Machine-learning estimates, not calculations

| Formula | Method | Ideal work of separation [J/m²] |
|---|---|---|
| cubic C(100)/CaZrO₃(010) | estimated r2SCAN+rVV10 | 3 |